Estimated by a model fitted to DFT

{"formula": "fcc aluminum(110)/hexagonal tantalum disulfide (0001) junction", "xc": "ML-estimated r2SCAN+rVV10", "ideal work of separation [J m-2]": 1.5}
{"formula": "cubic scandium dodecaboride (111)/B2 TiRe(110) junction", "xc": "ML-estimated r2SCAN+rVV10", "ideal work of separation [J m-2]": 6.6}
{"formula": "hexagonal AuSn(10-10)/tetragonal cadmium silicon arsenide (110) junction", "xc": "ML-estimated r2SCAN+rVV10", "remark": "this method failed a lab check: work of separation", "ideal work of separation [J m-2]": 1.2}
{"formula": "I4/mmm Gd2BiO2(103) on Pm-3m PdCu3(110)", "xc": "ML-estimated r2SCAN+rVV10", "ideal work of separation [J m-2]": 1.7}